Estimates, from a fitted model

Columns: ML-estimated band gap [electronvolts]; ML-estimated melting point [K]
potassium sulfide (KS2): 2.37, 628
Hg3AsS2Se2Br: 2.17, 780
Rb2P0.04W0.96S4: 2.53, 918
Sr3PN: 1.31, 1650
Zn2CO3F2: 5.90, 1071
Hf0.15Zr0.85Se2: 1.03, 1586
KBi2ClO4: 2.71, 1035
K2MnAu4S4: 1.88, 999
Si0.25B0.75Ge2: 0.87, 963
LiSc(SO3)2: 5.76, 1008
lithium bismuth selenide (LiBiSe2): 0.21, 1120
Li0.12Ag2.88Se4F: 1.52, 713
Cu2.1Zn1.02Ge0.77Si0.2Se3.96S0.04: 1.48, 1150
orthorhombic Ti0.68Se3Zr0.32Sn (Pnma, no. 62): 0.69, 1131
K2PbS0.8Se1.2O8: 4.27, 932
zinc nickel nitride (Zn2.92Ni0.08N2): 1.41, 1485
CsPSe2: 2.05, 741
ZnSe0.9Te0.1: 2.44, 1679
As0.03GaGd4S9Sb0.97: 2.31, 1479
zinc beryllium oxide (Zn0.95Be0.05O): 3.38, 1990
Al0.95Ga0.05Sb0.6As0.4: 1.58, 1347
Cu2.07Zn1.06Ge0.86Si0.1Se3.96S0.04: 1.44, 1147
orthorhombic EuMgGeSe4 (Ama2, no. 40): 2.15, 1217
orthorhombic NdBiTe2O9 (Pnma, no. 62): 3.10, 1393
praseodymium vanadium nitride (PrVN3): 1.17, 1759
Sn0.6Te0.35Pb0.4Se0.65: 0.16, 1065
europium samarium indium oxide (Eu2SmInO5): 2.09, 2054
Ba3F3BiO3: 3.50, 1503
Cu4HgGe2Te7: 0.36, 871
strontium lutetium indium oxide (SrLuInO4): 4.52, 2168
Li2GeSnS4: 2.40, 1056
sodium zirconium copper selenide (NaZrCuSe3): 1.01, 1217